# Surrogate-model predictions for materials that may not exist

Calculations on Sc migration by the vacancy mechanism in Sc2O3 (space group Fddd) (charge: 3, path: the easiest) with ML-HSE06 on a learned potential's paths yield a migration barrier of 1.87 eV.